Formula & Space group & System & Theory & Result \\
\hline
ZnSiSb2 & I-42d & (110) surface & ML-RPBE & RPBE adsorption energy of H -0.07 eV \\
Cu$_3$S$_2$ & Cm, No. 8 & (010) surface & an ML model of the study of adsorption in HSE06 (starting from r²SCAN's structures) & adsorption energy E$_{ads}$ of H at the HSE06 level -0.22 eV \\